# A fitted model's guesses for possibly hypothetical materials

We ran ML-r²SCAN+rVV10 on Tm3Hg6As2S6 in I4mm and found that its formation energy is -0.93 eV per atom.